Every entry in this file is a machine-learned estimate of what the listed functional would return, not a calculated or measured result. Some random noise has been added.

The pair binding energy (neutral defects, energy released on pairing) obtained with ML-estimated HSE for La incorporated on the Ge sublattice adjacent to Pt incorporated on the Ge sublattice (LaGe–PtGe) in zinc-blende SiGe (an ordered alloy) is about 1.25 eV.
With ML-estimated HSE, the interstitial-to-cluster binding energy for the vacancy-centred Be2V cluster in diamond-cubic Ge (Fd3̄m, No. 227) with an extra N atom between lattice sites attached (remark: all defects neutral) is 4.3 eV.
The entry for a defect pair of a B-on-Si substitution and an Al interstitial (B_Si–Al_i) in zinc-blende SiGe (compositionally ordered alloy) records the ML-estimated HSE binding energy of the complex (energy cost of separating the pair) for neutral defects as 1.8 eV.
In the ML-estimated HSE description of a vacancy decorated with one Ga on adjacent substitutional sites in Si after capturing interstitial Al, the incremental binding energy (separate cluster and interstitial minus the combined complex, all neutral) is 5.3 eV.
The short answer is that the ML-estimated HSE attachment energy (one extra neutral interstitial joining a neutral cluster, positive if bound) for an interstitial Pd atom added to a dopant-vacancy complex of composition B3V in germanium (Ge) is 3.11 eV.
Going by ML-estimated HSE, the interstitial trapping energy (energy before capture minus energy after, neutral charge states throughout) for an interstitial Na atom added to a cluster of one Sn substituted next to a vacancy in silicon (Si) should be about 1.79 eV.
ML-estimated HSE predicts the complex binding energy (neutral pair from neutral constituents, positive if bound) for an Al substitutional next to interstitial Al (Al_Si–Al_i) in diamond cubic Si (Fd-3m, #227) to be about 2.0 eV.
What does ML-estimated HSE give for the binding energy (positive if they attract) (between neutral defects) of the complex formed by a substitutional H impurity and a substitutional Sr impurity (H_Ge–Sr_Ge) in Ge? 2.8 eV.
If you need the binding energy (positive if they attract) (between neutral defects) for Mn_{Ge}-Nbᵢ in diamond-cubic germanium, ML-estimated HSE gives about 2.5 eV.
ML-estimated HSE predicts the complex binding energy (positive means attraction) for neutral pair from neutral constituents for Hf_{Ge}–W_{Ge} in germanium to be 1.2 eV.
For a complex of Ge-site F and vanadium at an interstitial site in zinc-blende Si0.5Ge0.5 (atomically ordered alloy), the ML-estimated HSE pair binding energy (isolated defects minus complex) for neutral pair from neutral constituents is 2.5 eV.
Going by ML-estimated HSE, the Eb for neutral pair from neutral constituents (positive if bound) for In on Ge's site next to Sn on Ge's site in zinc-blende SiGe (F-43m, an ordered alloy) should be 0.1 eV.
Within the ML-estimated HSE approximation, the pair binding energy for neutral defects (isolated defects minus complex) for Cl on Si's site next to interstitial Pt in diamond cubic Si (Fd-3m) takes the value 2.4 eV.
For the binding energy of the added interstitial of Zn at an interstitial site attached to a cluster of two S substituted next to a vacancy in diamond-cubic germanium (remark: all defects neutral), ML-estimated HSE yields 3.6 eV.
